Output of a DFT surrogate for known or invented materials

Compound	Method	Remark	Electron barrier [eV]
Al(111) [Fm-3m] contact to Ag3PS4(110) [Pmn21]	ML-r2SCAN+rVV10 with HSE06 band edges	this method failed a lab check	1.0